Machine-learning estimates, not calculations

ML-estimated r2SCAN+rVV10 predicts that cubic CaTe(100)/rhombohedral Ba₂PCl(101̄4) has a work of separation W_sep of 0.87 J m⁻².
ML-estimated r2SCAN+rVV10 predicts that 3C-Ag(111)/monoclinic MgGeO₃(110) (remark: this method failed a lab check: work of separation) has a work of separation W_sep of 0.64 J m⁻².
ML-estimated r2SCAN+rVV10 gives Immm Ti3B4(001) on P-62m SrP(10-10) (remark: this method failed a lab check: work of separation) a work of separation W_sep of 1.63 J m⁻².
ML-estimated r2SCAN+rVV10 gives P-4m2 AlInP2(100) [zincblende (110)] on Fm-3m NaCl(100) a work of separation W_sep of 0.42 J m⁻².
ML-estimated r2SCAN+rVV10 predicts that monoclinic Co₂Al₉(001)/orthorhombic Ag₃Sn(001) has a work of separation W_sep of 1.94 J m⁻².
ML-estimated r2SCAN+rVV10 gives hexagonal WSe₂(0001)/cubic Rb₂Se(111) a work of separation W_sep of 0.24 J m⁻².
ML-estimated r2SCAN+rVV10 gives Fm-3m Pd(111) on Fddd RuGa2(001) (remark: this method failed a lab check: work of separation) a work of separation W_sep of 4.33 J m⁻².
ML-estimated r2SCAN+rVV10 predicts that cubic LaNi₂(111)/body-centered cubic Mo(111) has a work of separation W_sep of 3.04 J m⁻².
ML-estimated r2SCAN+rVV10 gives hexagonal WN(101̄0)/tetragonal MgSiAs₂(100) (remark: this method failed a lab check: work of separation) a work of separation W_sep of 1.02 J m⁻².
ML-estimated r2SCAN+rVV10 gives tetragonal TiGa₃(001)/palmierite-type Sr₃V₂O₈(011̄2) (remark: this method failed a lab check: work of separation) a work of separation W_sep of 1.16 J m⁻².
ML-estimated r2SCAN+rVV10 gives MgTiO₃(0001) (ilmenite type) covered by Au(001) (remark: this method failed a lab check: a work of adhesion's change between two substrates) a work of separation W_sep of 0.83 J m⁻².
ML-estimated r2SCAN+rVV10 gives face-centered cubic Th(111)/zinc-blende AgI(111)A (remark: this method failed a lab check: work of separation) a work of separation W_sep of 1.39 J m⁻².
ML-estimated r2SCAN+rVV10 predicts that Fd-3m Pd13Te3(100) on P4/mmm MnPt(001) has a work of separation W_sep of 3.62 J m⁻².
ML-estimated r2SCAN+rVV10 gives P63/mmc Mo2GaC(0001) on P4/mmm FePt(101) a work of separation W_sep of 4.77 J m⁻².
ML-estimated r2SCAN+rVV10 predicts that TiSi₂(111) (C49 structure) covered by Be(0001) (remark: this method has passed no lab check, and failed one on pairs that react) has a work of separation W_sep of 2.09 J m⁻².
ML-estimated r2SCAN+rVV10 gives trigonal Sb₂Te(0001)/cubic Ir(100) a work of separation W_sep of 2.45 J m⁻².